Learned estimates of DFT results for real and hypothetical materials:

With ML-r2SCAN+rVV10, we obtain for a-Al₀.₅₅Ge₀.₃₄Se₀.₁₁ (remark: a learned potential made the glass) a modulus of elasticity of 83 GPa.
Calculations on amorphous Ge4Sb67S29 with ML-DFT-r2SCAN (remark: a learned potential made the glass) yield a DC dielectric constant of 36.1.
Calculations on the (112̄0) Ag₂InFeO₄ surface (P3̄m1) (from the bulk band edges) with ML-DFT-HSE06 yield a VBM depth below vacuum of 5.76 eV.
Calculations on RbB₃H₈ (Cmcm) with ML-DFT-r2SCAN yield a predicted energy band gap of 6.32 eV.